Rough figures, taken from calculations and perturbed at random

{"compound": "Si", "system": "interstitial Al atoms carrying total charge +1, diamond-cubic", "method": "approximate r2SCAN", "energy barrier for diffusion (excluding formation) (at least along [1 0 -1]) [eV]": 1.59}
{"compound": "monoclinic HfO2", "system": "Si at a site normally held by Hf in the first coordination shell of Mg occupying one Hf site", "method": "approximate HSE06", "remark": "the host may rearrange around Mg_Hf–Si_Hf(0)", "binding energy (positive if they attract) (Mg_Hf(0) + Si_Hf(0) → Mg_Hf–Si_Hf(0)) [eV]": 1.13}